Neural-network predictions for materials that may not exist (not calculations):

[ML-r2SCAN+rVV10 with HSE06 band edges] Pmmn CuTe(001) on Fddd Sc2Se3(001) (remark: this method failed a lab check): n-type barrier height = 0.8 eV
[ML-r2SCAN+rVV10 with HSE06 band edges] trigonal Ni2In3 (01-11)/cubic BAs (100) (remark: this method failed a lab check): n-type barrier height = 1.5 eV